Surrogate-model predictions

Crystal, Method, Remark, Work of interfacial separation [J/m²]
RuP2(010) with a Sr2Ru3O10(100) overlayer, ML-estimated r2SCAN+rVV10, this method failed a lab check: work of separation, 0.52